Nd2Rh4Cu3 [Cmce], (021) surface by ML-r2SCAN → surface energy per unit area 1.7 J/m^2
1L ZrS2 on an Ir (111) electrode by ML-r2SCAN+rVV10 → unrelaxed work of adhesion 1.7 J/m^2
Ni(NO3)2 [Pmn21] by ML-r2SCAN+U+rVV10 → bulk modulus K 35 GPa
bilayer AuTcTe4 by ML-r2SCAN+rVV10 (remark: this method failed a lab check) → work of adhesion 0.38 J/m^2
orthorhombic Sn3CuTe5 [Pbam, orthorhombic], (100) slab by ML-r2SCAN → surface energy per unit area 0.2 J/m^2
Pnma Ca2Ge(100) on I-42d CaGeN2(001) by ML-r2SCAN+rVV10 with HSE06 band edges → valence-band offset (Ca2Ge minus CaGeN2) 1.8 eV
film of BaSn on amorphous HfO2, interfacial oxygen 4.5 nm⁻² by ML-r2SCAN (remark: a learned potential made the glass) → unrelaxed W_sep 2.7 J/m^2
Zn2AuInTe4 [I-42m] by ML-r2SCAN+rVV10 → electron effective mass m* 0.07 m₀
1L SnO on a Pd (100) electrode by ML-r2SCAN+rVV10 with HSE06 band edges (remark: this method failed a lab check) → Φ_Bn 2.1 eV
glassy Si–P–Ta–O–N (25.8 at.% Si, 8.5 at.% P, 4.2 at.% Ta, 17.2 at.% O and 44.2 at.% N) by ML-r2SCAN+rVV10 (remark: a learned potential made the glass) → mass density (ρ) 3.8 g cm⁻³
P63mc CdBr2(0001) [4H polytype] on Fm-3m MgS(100), fit 2 by ML-r2SCAN+rVV10 (remark: this method failed a lab check) → interfacial work of separation 0.2 J/m^2
monoclinic Ba16TiSn7S32 [C2, monoclinic] by ML-r2SCAN → r2SCAN high-frequency relative permittivity 5.0
1L HfSe2 on a VTe2 electrode by ML-r2SCAN+rVV10 → unrelaxed work of adhesion 0.3 J/m^2
CaCu5-type SrPt5, Pt vacancy (Va_Pt) diffusion, path: the easiest by ML-r2SCAN on a learned potential's paths → E_mig 1.8 eV
cubic Hf3Re2O [P4_132, cubic], (110) slab by ML-r2SCAN → surface energy per unit area 2.2 J/m^2
monoclinic CaY3NpGaGeO12 [Pm, monoclinic] by ML-HSE06 → estimated band gap E_g 3.5 eV
1L GeS on a Pt3Sn (111) electrode by ML-r2SCAN+rVV10 → unrelaxed work of adhesion 1.7 J/m^2
monoclinic ordered KTe0.5Se1.5 [P2_1/c, monoclinic], (011) slab by ML-r2SCAN → surface energy per unit area 0.1 J/m^2
Fm-3m LaS(100) on I-42m Cu2ZnGeSe4(001) by ML-r2SCAN+rVV10 with HSE06 band edges (remark: this method failed a lab check) → Φ_Bn 0.2 eV
film of Pt2Ge (10-10) (P-62m) on SrP (10-10) (P-62m) by ML-r2SCAN+rVV10 (remark: this method failed a lab check) → interfacial work of separation 2.3 J/m^2
film of Ca4Bi2O (001) (I4/mmm) on NdPdBi (110) (F-43m) by ML-r2SCAN+rVV10 (remark: this method failed a lab check) → interfacial work of separation 1.0 J/m^2
amorphous Si8Sb60Te32 by ML-HSE06 (remark: a learned potential made the glass) → estimated band gap E_g excluding band-tail states 1.2 eV
tetragonal Pt3Ga2 [P4/mbm, tetragonal], (111) slab by ML-r2SCAN → surface energy per unit area 1.4 J/m^2
orthorhombic Ca2Mg4Ga6Se6S9 [Pbca, orthorhombic], neutral vacant Se site, under selenium-rich conditions by ML-r2SCAN → ΔE_f 2.4 eV